Rough figures, taken from calculations and perturbed at random

- Ga2O3, interstitial Ta atoms in charge state +5, β-phase: approximate r2SCAN (remark: In r2SCAN a form with the displaced host atom further from the guest, or the host further rearranged, lies up to 0.3 eV below the lowest compact form; The r2SCAN search in 240 sites also met a path whose top is at only about 1.6 eV) long-range migration barrier (along [0 1 0]) 2.13 eV
- rock-salt MgO, Ti-on-Mg substitution as a nearest neighbour of N occupying one O site: approximate HSE06 binding energy of the +2 complex 0.19 eV
- silicon, interstitial H atom as a nearest neighbour of one H atom in an interstitial position: approximate HSE06 neutral complex dissociation energy 2.64 eV
- In0.5Ga0.5As, with In and Ga in alternate (001) planes (the real alloy is mostly random), nearest-neighbour pair of an empty Ga lattice site and Zn substituting for Ga: approximate HSE06 (remark: Zn_Ga–v_Ga(-2) is lower with its parts further apart; the host may rearrange around Zn_Ga–v_Ga(-2); Zn_Ga–v_Ga can rearrange into a lower defect; v_Ga can rearrange into a lower defect) binding energy (positive if they attract) (Fermi level at the conduction band's bottom) -0.35 eV
- SiC (space group F-43m), migration of interstitial B, 3C, charge +1: approximate HSE06 (remark: The lowest form's or the saddle's largest moves, in the smaller cell and then in HSE06, add up to over 0.8 Å, so HSE06's value is less sure) rate-limiting migration barrier (in all three dimensions) 0.26 eV
- monoclinic HfO2, S on the O site beside Nb on the Hf site: approximate HSE06 (remark: a level of Nb_Hf–S_O may be missing) binding energy for Nb_Hf(+1) + S_O(+2) → Nb_Hf–S_O(+3) -0.06 eV
- CdTe, Cu in interstitial configuration in the +1 charge state, zinc-blende: approximate r2SCAN migration barrier (in all three dimensions) 0.17 eV
- cubic Y2O3 (space group Ia-3), nearest-neighbor pair of F replacing an O atom and substitutional Al on the Y sublattice: approximate HSE06 stabilization energy of the pair in Al_Y(0) + F_O(0) → Al_Y–F_O(0) 0.57 eV